Q: What does ML-DFT-r2SCAN give for LaSi/AlN(0001)?
A: The γ_int is 1.7 J/m^2.